Estimated by a model fitted to DFT

ML-estimated HSE06 predicts that the C_Ge-V_O complex in quartz-type GeO2 has a binding energy (positive if they attract) (between neutral defects) of 0.21 eV. surrogate HSE06 predicts that Mg substituting for Al in the first coordination shell of a vacant Al site in zinc-blende AlAs in F-43m has a defect-pair binding energy for Mg_Al(-1) + v_Al(0) → Mg_Al–v_Al(-1) of 0.2 eV.